Estimates, from a fitted model

Each compound, then its ML-estimated mean atomic volume [Å³]
H5SiCoIO5: 12.0
BaNa4: 46
Ca2SbO4F: 13.2
Gd3WO7: 13.4
KNbC3N3: 17.9
Pr0.98Yb0.02H2: 14.0
CSe4Cl2: 26
NaAl3H6S2O14: 8.9
Nd2CrC2: 16.7
CuFeBr3: 25
SrGe2H2O6: 11.9
GeNbCr: 14.9
Al2C10H4NO7: 12.2
Ta2MnMg2O8: 11.3
CaBeAsO4F: 11.6
CsCaTeO3F: 19.5